Task: estimate the ML-r²SCAN+rVV10 result for Nb2HgBi3Mo (P-3, trigonal).
Answer: shear modulus 22.4 GPa